Neural-network predictions for possibly hypothetical materials

When tetragonal Mn2InCo3Ni3Sn8 in I-4m2, no. 119 is calculated with ML-r2SCAN, the reflectance (550 nm) is 51.1 %.
When orthorhombic TiVB4 in Immm, no. 71 is calculated with ML-r2SCAN, the reflectance (550 nm) is 52.4 %.
We ran ML-r2SCAN on Ac6C2Te3S in C2/m and found that its reflectance (550 nm) is 25.0 %.
We ran ML-r2SCAN on orthorhombic Y2Ni2Ga3Sn in Cmmm, no. 65 and found that its reflectance (550 nm) is 47.0 %.
We ran ML-r2SCAN on tetragonal Hf4Co3Os3Ru2 in P4/mmm, no. 123 and found that its reflectance (550 nm) is 52.1 %.
When monoclinic Ag4Fe7 in C2/m, no. 12 is calculated with ML-r2SCAN, the reflectance (550 nm) is 58.1 %.
We ran ML-r2SCAN on tetragonal BaNi5InP2 in P4/mmm, no. 123 and found that its reflectance (550 nm) is 49.8 %.
When hexagonal Ca3ZnGa10Ge3 in P-62m, no. 189 is calculated with ML-r2SCAN, the reflectance (550 nm) is 66.2 %.